Machine-learning estimates, not calculations

| Compound | System | Method | Binding energy Eb (As_O[2+] + F_O[+] ⇌ (As_O–F_O)[3+], > 0 is attractive) [eV] |
|---|---|---|---|
| baddeleyite-type HfO₂ | F–As defect pair (F_O–As_O) | ML-predicted HSE06 | -0.09 |